{"compound": "Ni(001)/rutile-type ZnF2(110) interface", "method": "ML-r2SCAN+rVV10", "remark": "this method failed a lab check", "work of separation [J/m²]": 1.0}